LaPt2 (Cmmm, no. 65) was studied in ML-r²SCAN, where its intraband plasma frequency equals 3.3 eV. IrInGa2 (P-3m1) was studied in ML-r²SCAN, where its intraband plasma frequency equals 6.1 eV.